# Values estimated by a neural network (not first-principles results)

Task: estimate the ML-DFT (r2SCAN) result for crystalline BiC on amorphous Al2O3 (remark: a learned potential made the glass; this method failed a lab check).
Answer: effective work function 4.1 eV

Q: What does ML-r2SCAN+rVV10 give for bilayer Zr₅P₂S₄ (remark: this method failed a lab check)?
A: The work of separation is 0.37 J/m².

Q: What does ML-hybrid DFT (HSE06) give for interstitial Zn (Znᵢ) in Hf1 O3 Zn1 in R3̄ (remark: further charges may be stable)?
A: The transition level above valence band (+1/0) is 4.6 eV.

Task: estimate the ML-HSE06 with spin–orbit coupling result for In0.0625Al0.9375As0.6875P0.3125/ZnSe0.75Te0.25 on Al0.75Ga0.25As(001) (remark: this method failed a lab check).
Answer: hole barrier from the first layer into the second -0.1 eV

Q: What does ML-r2SCAN with HSE06 band edges give for RhIn on β-Ga2O3(100) (remark: this method failed a lab check)?
A: The electron barrier is 0.5 eV.

Task: estimate the ML-r2SCAN+rVV10 result for bilayer Nb₂AuSe₄ (remark: this method failed a lab check).
Answer: work of separation 0.40 J/m²

Task: estimate the ML-r2SCAN with HSE06's shift result for amorphous SiO₂–B₂O₃–BaO (70.1 mol% SiO₂, 13 mol% B₂O₃, 16.9 mol% BaO) (remark: a learned potential made the glass; this method failed a lab check).
Answer: predicted Tauc gap 6.7 eV

Q: What does ML-DFT (r2SCAN) give for B1 Hf4 in P2/m?
A: The predicted band gap is 0.0 eV.

Task: estimate the ML-r2SCAN+rVV10 with HSE06 band edges result for P4₁2₁2 MgAs₄(100) deposited on I4₁/a ZrGeO₄(001).
Answer: valence offset (film less substrate) 4.1 eV

Task: estimate the ML-DFT (r2SCAN) result for TiMo on amorphous Al2O3 (remark: a learned potential made the glass; this method failed a lab check).
Answer: effective work function 3.8 eV

Task: estimate the ML-DFT (r2SCAN) result for amorphous Ta68Sb32 oxide (remark: a learned potential made the glass).
Answer: formation energy -2.5 eV/atom

Task: estimate the ML-r2SCAN with HSE06's shift result for amorphous Al₂₃Te₅₁S₂₆ (at.%) (remark: a learned potential made the glass; this method failed a lab check).
Answer: predicted Tauc gap 0.8 eV

Q: What does ML-r2SCAN+D3 give for amorphous Si₁₀Sb₃₈Se₅₂ (at.%) (remark: a learned potential made the glass)?
A: The formation energy is -0.2 eV/atom.

Task: estimate the ML-r2SCAN+rVV10 with HSE06 band edges result for Fm3̄m KI(100) deposited on Fm3̄m KBr(100).
Answer: valence offset (film less substrate) 0.8 eV

Task: estimate the ML-r2SCAN+rVV10 result for a (010) slab of Ga1 I1 S1 in Pca2₁.
Answer: ionization potential 6.5 eV

Task: estimate the ML-DFT (r2SCAN) result for kumtyubeite (Ca₅Si₂O₈F₂) (remark: without LO-TO splitting).
Answer: top optical phonon 996 cm⁻¹

Q: What does ML-r2SCAN with HSE06 band edges give for the FeNi₃–6H-SiC(0001) interface (remark: this method failed a lab check)?
A: The electron barrier is 1.4 eV.

Q: What does ML-r2SCAN+rVV10 give for Ge2 In3 Sb3 Te5 in P1?
A: The shear modulus is 16 GPa.

Q: What does ML-DFT (r2SCAN) give for the a-ZrO₂–Zr₃Mg interface, with 7 O/nm² at the interface (remark: a learned potential made the glass; this method failed a lab check)?
A: The effective work function is 3.5 eV.

Task: estimate the ML-r2SCAN+rVV10 result for amorphous Y₂O₃–HfO₂–Al₂O₃ (28.8 mol% Y₂O₃, 56.1 mol% HfO₂, 15.1 mol% Al₂O₃) (remark: a learned potential made the glass).
Answer: formation energy -3.7 eV/atom

Q: What does ML-DFT (r2SCAN) give for Bi1 O2 S1 Y1 in P3m1 (remark: without LO-TO splitting)?
A: The top optical phonon is 468 cm⁻¹.

Task: estimate the ML-DFT (r2SCAN) result for Cr4 Sc3 Zr1 in Pmmm.
Answer: bulk modulus 72 GPa

Task: estimate the ML-DFT (r2SCAN) result for a (011) slab of Bi2 Ca1 Sr2 in Ibam.
Answer: surface energy 0.5 J/m²

Task: estimate the ML-r2SCAN with HSE06's shift result for amorphous B₀.₅₉Al₀.₄₁O₁.₂₇N₀.₁₆ (remark: a learned potential made the glass; this method failed a lab check).
Answer: predicted Tauc gap 6.0 eV

Task: estimate the ML-DFT (r2SCAN) result for a (001) slab of Au4 Ba3 Ga4 in Immm.
Answer: adsorption energy of H by r2SCAN -0.3 eV

Task: estimate the ML-r2SCAN with HSE06 band edges result for the PtBi–AlN(0001̄) interface (remark: this method failed a lab check).
Answer: electron barrier 3.7 eV

Task: estimate the ML-r2SCAN+rVV10 result for Bi1 K2 La1 O4 in P2/m.
Answer: hole mass 1.2 m_e

Q: What does ML-hybrid DFT (HSE06) give for In2 La6 O1 in Fm3̄m?
A: The energy of formation is -0.9 eV per atom.

Q: What does ML-r2SCAN+U+rVV10 give for Br6 Mn1 Sn1 Tl1 in P312?
A: The mean electron mass is 3 electron masses.

Task: estimate the ML model of a dielectric-dependent hybrid with spin–orbit coupling result for the CaₓPb₁₋ₓHfO₃ (x = 0.5)/BaₓPb₁₋ₓSnO₃ (x = 0.5) interface on Ba₀.₅Pb₀.₅SnO₃(001) (remark: this method failed a lab check).
Answer: electron barrier from the first layer into the second -2.4 eV

Q: What does ML-DFT (r2SCAN) give for Ba3CrO6 in P-31m (remark: without LO-TO splitting)?
A: The top optical phonon is 752 cm⁻¹.

Task: estimate the ML-hybrid DFT (HSE06) result for a (0001) slab of Ba1 Cd1 La2 O5 in P312 (from the bulk band edges).
Answer: ionization potential 4.5 eV